# Neural-network predictions for possibly hypothetical materials (not first-principles results)

Ni₂FeCd₂Sc₄O₁₅ [P4₂/mbc, No. 135]; ML-r2SCAN+U; effective mass of electrons: 2.9 m0
CH5BN2S [Pnma]; ML-r2SCAN+rVV10; effective mass of electrons: 1.69 m0
Ga₈As₇P [F-43m, No. 216]; ML-DFT (r2SCAN); effective mass of electrons: 0.072 m0
VInZnF₆ [C2, No. 5]; ML-r2SCAN+U; effective mass of electrons: 29 m0
Li₂Si₃S [P3₂21, No. 154]; ML-DFT (r2SCAN); effective mass of electrons: 0.36 m0
Sn₂Sr₃Si₄S₁₄ [P-1, No. 2]; ML-DFT (r2SCAN); effective mass of electrons: 2.03 m0
C11H10BrN3O [P-1]; ML-r2SCAN+rVV10; effective mass of electrons: 6.2 m0
TaHf₂O₂N₃ [Cmcm, No. 63]; ML-DFT (r2SCAN); effective mass of electrons: 0.80 m0
PdP₂O₆ [P-1, No. 2]; ML-DFT (r2SCAN); effective mass of electrons: 7.1 m0
C10H12IN5O3 [P21]; ML-r2SCAN+rVV10; effective mass of electrons: 8.6 m0
TaMn3FeRe3Ni4O24 [Imm2]; ML-r2SCAN+U; effective mass of electrons: 3.5 m0
C₁₄H₁₀N₂O₄PtS₄ [P-1, No. 2]; ML-r2SCAN+rVV10; effective mass of electrons: 3.7 m0
UPaMgO₆ [P-31c, No. 163]; ML-DFT (r2SCAN); effective mass of electrons: 15.1 m0
Ba2ZnBiP [P21/m]; ML-r2SCAN+rVV10; effective mass of electrons: 0.66 m0
Ni3Fe3W2O16 [P4bm]; ML-r2SCAN+U; effective mass of electrons: 2.72 m0
Rb3As2Br6F3 [P-3m1]; ML-r2SCAN+rVV10; effective mass of electrons: 0.46 m0
SnHgAg₂Te₃S [Cm, No. 8]; ML-HSE06+SOC; effective mass of electrons: 0.094 m0
CuHVO₄ [R-3, No. 148]; ML-DFT (r2SCAN); effective mass of electrons: 14.8 m0
BaLi2SeS [I4cm]; ML-r2SCAN+rVV10; effective mass of electrons: 0.49 m0
CuP₃O₉ [P2₁2₁2₁, No. 19]; ML-DFT (r2SCAN); effective mass of electrons: 7.4 m0
Mo₃Cu₂S₄ [P1, No. 1]; ML-DFT (r2SCAN); effective mass of electrons: 1.76 m0
AlLa₃Te₆ [Cmc2₁, No. 36]; ML-r2SCAN+rVV10; effective mass of electrons: 0.76 m0
AuGaO3 [Pnma]; ML-DFT (r2SCAN); effective mass of electrons: 1.32 m0
Hg₄Y₂Te₃Se₄ [C2/c, No. 15]; ML-r2SCAN, without spin-orbit coupling, over all directions; effective mass of electrons: 0.168 m0
Rb7CaTc3I12Br6Cl3 [P-1]; ML-r2SCAN+rVV10; effective mass of electrons: 8.8 m0
C12H19N3O2 [P-1]; ML-r2SCAN+rVV10; effective mass of electrons: 6.7 m0
NaAs₄O₆At [P6/mmm, No. 191]; ML-r2SCAN+rVV10; effective mass of electrons: 0.44 m0
RbIrPtTe3 [Cm]; ML-r2SCAN+rVV10; effective mass of electrons: 0.49 m0
K2RbPH4F12 [R-3]; ML-DFT (r2SCAN); effective mass of electrons: 0.65 m0
PtCa₄O₆ [R-3c, No. 167]; ML-DFT (r2SCAN); effective mass of electrons: 3.2 m0
Pr2Y4Zn4O13 [P21/c]; ML-DFT (r2SCAN); effective mass of electrons: 0.53 m0
Al₄Cu₃O₈ [P-1, No. 2]; ML-r2SCAN+U; effective mass of electrons: 7.5 m0